* amorphous Sb₆₉S₂₂In₅Te₄: ML-r2SCAN+rVV10 (remark: a learned potential made the glass) volumetric mass density 5.57 g/cc
* amorphous Sb37Y33Sn30 oxide: ML-r2SCAN+rVV10 (remark: a learned potential made the glass) volumetric mass density 5.91 g/cc
* amorphous Te₅₄Ge₂₂Sb₁₅Si₉: ML-r2SCAN+rVV10 (remark: a learned potential made the glass) volumetric mass density 5.32 g/cc
* amorphous Se₄₆Ge₃₅Si₁₉: ML-r2SCAN+rVV10 (remark: a learned potential made the glass) volumetric mass density 4.18 g/cc
* amorphous Ga₂O₃-ZrO₂-HfO₂ (35.9 mol% HfO₂ and 28.2 mol% Ga₂O₃, balance ZrO₂): ML-r2SCAN+rVV10 (remark: a learned potential made the glass) volumetric mass density 6.56 g/cc
* amorphous Si69Ti22Co9 oxide: ML-r2SCAN+rVV10 (remark: a learned potential made the glass) volumetric mass density 2.61 g/cc
* amorphous Si56Y34Ti10 oxide: ML-r2SCAN+rVV10 (remark: a learned potential made the glass) volumetric mass density 3.54 g/cc
* amorphous Si56Hf44 oxide: ML-r2SCAN+rVV10 (remark: a learned potential made the glass) volumetric mass density 5.08 g/cc
* a-Pb-Sr-B-O-N (cation ratio Pb:Sr:B = 53:43:4, N/(N+O) = 0.43): ML-r2SCAN+rVV10 (remark: a learned potential made the glass) volumetric mass density 6.22 g/cc
* amorphous Si40Sb38Ge22 oxide: ML-r2SCAN+rVV10 (remark: a learned potential made the glass) volumetric mass density 3.90 g/cc
* amorphous Ti₄₄S₂₇Mg₂₁Sn₈: ML-r2SCAN+rVV10 (remark: a learned potential made the glass) volumetric mass density 3.93 g/cc
* amorphous Ir51Mo30Sr19 oxide: ML-r2SCAN+rVV10 (remark: a learned potential made the glass) volumetric mass density 6.74 g/cc
* amorphous MgO-SiO₂-SrO (29 mol% SiO₂ and 12 mol% SrO, balance MgO): ML-r2SCAN+rVV10 (remark: a learned potential made the glass) volumetric mass density 3.13 g/cc
* amorphous Nb₂O₅-HfO₂-Y₂O₃ (34.3 mol% Nb₂O₅ and 8.6 mol% Y₂O₃, balance HfO₂): ML-r2SCAN+rVV10 (remark: a learned potential made the glass) volumetric mass density 6.38 g/cc
* amorphous TiO₂-ZnO-La₂O₃ (24.3 mol% ZnO and 10.5 mol% La₂O₃, balance TiO₂): ML-r2SCAN+rVV10 (remark: a learned potential made the glass) volumetric mass density 4.85 g/cc
* amorphous As₃₈Ga₃₀Te₁₆Se₁₆: ML-r2SCAN+rVV10 (remark: a learned potential made the glass) volumetric mass density 5.04 g/cc
* amorphous Lu₂O₃-doped ZrO₂ (2.6 mol% Lu₂O₃): ML-r2SCAN+rVV10 (remark: a learned potential made the glass) volumetric mass density 5.71 g/cc
* amorphous MgO-P₂O₅-CaO (24.3 mol% CaO and 15.6 mol% P₂O₅, balance MgO): ML-r2SCAN+rVV10 (remark: a learned potential made the glass) volumetric mass density 2.99 g/cc
* amorphous Se₄₆Ge₃₁Si₂₃: ML-r2SCAN+rVV10 (remark: a learned potential made the glass) volumetric mass density 4.05 g/cc
* amorphous HfO₂-Y₂O₃-CaO (19.9 mol% CaO and 10.5 mol% Y₂O₃, balance HfO₂): ML-r2SCAN+rVV10 (remark: a learned potential made the glass) volumetric mass density 7.59 g/cc
* amorphous Al39Sb28In21Si12 oxide: ML-r2SCAN+rVV10 (remark: a learned potential made the glass) volumetric mass density 4.82 g/cc
* amorphous Y₂O₃-SiO₂-B₂O₃ (30.8 mol% Y₂O₃ and 23.1 mol% B₂O₃, balance SiO₂): ML-r2SCAN+rVV10 (remark: a learned potential made the glass) volumetric mass density 3.63 g/cc
* amorphous Ir93Si7 oxide: ML-r2SCAN+rVV10 (remark: a learned potential made the glass) volumetric mass density 7.95 g/cc
* amorphous Ge69W14Cu13Sn4 oxide: ML-r2SCAN+rVV10 (remark: a learned potential made the glass) volumetric mass density 4.31 g/cc
* amorphous ZrO₂-SiO₂-PbO (35 mol% SiO₂ and 22 mol% PbO, balance ZrO₂): ML-r2SCAN+rVV10 (remark: a learned potential made the glass) volumetric mass density 5.03 g/cc
* amorphous Sc₂O₃-TiO₂-B₂O₃ (29 mol% Sc₂O₃ and 15.9 mol% B₂O₃, balance TiO₂): ML-r2SCAN+rVV10 (remark: a learned potential made the glass) volumetric mass density 3.53 g/cc
* amorphous SiO₂/La₂O₃-doped HfO₂ (16.2 mol% SiO₂ and 8.1 mol% La₂O₃): ML-r2SCAN+rVV10 (remark: a learned potential made the glass) volumetric mass density 7.90 g/cc
* amorphous Zn₀.₅₇Si₀.₂₅B₀.₁₈O₀.₅₄N₀.₅₄: ML-r2SCAN+rVV10 (remark: a learned potential made the glass) volumetric mass density 4.09 g/cc
* amorphous Ta75P17Mg8 oxide: ML-r2SCAN+rVV10 (remark: a learned potential made the glass) volumetric mass density 6.40 g/cc
* amorphous C₇₉Ni₁₁B₁₀: ML-r2SCAN (remark: a learned potential made the glass) volumetric mass density 4.85 g/cc
* amorphous Co43Hf38B10Si9: ML-r2SCAN (remark: a learned potential made the glass) volumetric mass density 11.41 g/cc
* amorphous Se₆₅Sb₂₂Ge₁₃: ML-r2SCAN+rVV10 (remark: a learned potential made the glass) volumetric mass density 4.73 g/cc